DyTaO4 in P2/c, Dy and Ta on each other's sites, charge: 0 | ML-r²SCAN | energy to exchange two nearby atoms: 2.74 eV